Estimates from a network trained on simulations for materials that may not exist (not calculations).

Calculations on WRh$_6$Sb (P4/mmm) with ML-r²SCAN yield a shear modulus of 128 GPa. With ML-r²SCAN, we obtain for Sr$_3$Sc$_2$O$_6$ (111) (Cmcm) an ionization energy of 4.4 eV. Calculations on BaPdCd$_2$ (Cmcm) with ML-r²SCAN yield a predicted band gap of 0.0 eV. Calculations on a C-for-As substitution (C$_{As}$) in B$_2$As (C2/m) with ML-HSE06 (remark: further charges may be stable) yield a transition level above valence band (0/-1) of 0.5 eV. Calculations on Ca$_2$Rh$_3$In$_2$ (100) (I2$_1$3) with ML-RPBE yield an adsorption energy of O by RPBE of -0.6 eV. With ML-HSE06, we obtain for an I-for-Se substitution (I$_{Se}$) in RbAgSe$_4$ (P2$_1$2$_1$2$_1$) (remark: further charges may be stable) a transition level above valence band (+1/0) of 0.8 eV. Calculations on a-Se-Ga-Sb (26 at.% Ga and 26 at.% Sb, balance Se) with ML-r²SCAN+rVV10 (remark: a learned potential made the glass) yield a formation energy of -0.4 eV/atom. Calculations on Al$_2$AgGeSbTe$_3$ (P$\bar{3}$m1) with ML-r²SCAN yield a shear modulus of 14 GPa. With ML-r²SCAN, we obtain for a dilute Fe solute in fcc copper a heat of solution from its element of 0.7 eV. Calculations on V4Rh5Al (P4/mmm) with ML-r²SCAN yield a plasma frequency of 4.3 eV. Calculations on Sn in hcp Co at 550 K with ML-r²SCAN yield a free energy of segregation to grain boundaries of -0.6 eV. With ML-r²SCAN with HSE06 band edges, we obtain for Zr on Sc's site in YSc3Se6 (P21/m) (in the growth that favours it most) (remark: further charges may be stable) a formation energy with Fermi level in mid gap of -0.5 eV. With ML-r²SCAN, we obtain for ZnAl (R$\bar{3}$m) a predicted band gap of 0.0 eV. Calculations on Lu$_5$Pd$_4$Zr$_{10}$Co$_{20}$ (C2/m) with ML-r²SCAN yield an energy of formation of -0.3 eV/atom. With ML-r²SCAN with HSE06 band edges, we obtain for a ScCu$_2$Ga/6H-SiC (0001) stack (remark: this method failed a lab check) an electron barrier of 1.0 eV. Calculations on Cs$_4$Nb$_{15}$O$_{24}$ (C2/m) with ML-r²SCAN yield a bulk modulus of 118 GPa.